Calculated results with some random noise added

{"formula": "HfZrO4", "sg": "Pc", "case": "Al on Zr's site next to W on Hf's site, an ordered alloy", "xc": "approximate HSE06", "donor level (1+/0) below E_c [eV]": 2.12}
{"formula": "baddeleyite-type hafnium(IV) oxide", "case": "Sr at the Hf position adjacent to an O vacancy defect", "xc": "approximate HSE06", "acceptor level (0/1-) below E_c [eV]": 1.33}